Task: estimate the ML-r2SCAN+rVV10 result for Pnnm CuSe2(010) on Pnnm CuSe2(101).
Answer: contact potential -0.04 eV

Q: What does ML-r2SCAN+rVV10 give for CoSi(111) grown on LiPd(101̄1)?
A: The contact potential is 1.39 eV.

Task: estimate the ML-r2SCAN+rVV10 result for Fe₂B(101) grown on Pt₂Si(100).
Answer: contact potential -1.11 eV

Q: What does ML-r2SCAN+rVV10 give for Pm-3m HoMg(111) on C2/m NbAs2(001)?
A: The contact potential is -1.86 eV.

Task: estimate the ML-r2SCAN+rVV10 result for P21/m TaS3(10-1) on I4/mcm Ni2B(110).
Answer: contact potential 0.24 eV

Task: estimate the ML-r2SCAN+rVV10 result for TiW(100) [bcc (100)] grown on HfSi₂(010).
Answer: contact potential -1.69 eV

Q: What does ML-r2SCAN+rVV10 give for Ti(0001) grown on TaIrTe₄(001)?
A: The contact potential is 0.17 eV.

Q: What does ML-r2SCAN+rVV10 give for Fm-3m Al(100) on P6/mmm YGa2(10-11)?
A: The contact potential is 0.17 eV.

Task: estimate the ML-r2SCAN+rVV10 result for I-43d Cu15Si4(100) on Fm-3m Cu(100), fit 3.
Answer: contact potential 0.09 eV

Task: estimate the ML-r2SCAN+rVV10 result for Cs(110) grown on Zr₂Si(211).
Answer: contact potential -1.98 eV

Q: What does ML-r2SCAN+rVV10 give for P4/mmm TaRu(110) on Fm-3m CoSi2(111)?
A: The contact potential is -0.55 eV.

Task: estimate the ML-r2SCAN+rVV10 result for YGe₃(010) grown on Cr₂AlC(0001).
Answer: contact potential 0.46 eV

Task: estimate the ML-r2SCAN+rVV10 result for NbC(100) grown on bcc W(111).
Answer: contact potential -0.54 eV

Q: What does ML-r2SCAN+rVV10 give for Ca(111) grown on Ru₅Si₃(010), fit 2?
A: The contact potential is -1.61 eV.

Q: What does ML-r2SCAN+rVV10 give for Fe(110) grown on NbPd₃(001)?
A: The contact potential is 0.23 eV.

Q: What does ML-r2SCAN+rVV10 give for CuMnAs(100) grown on Nb₂GaC(0001)?
A: The contact potential is -0.42 eV.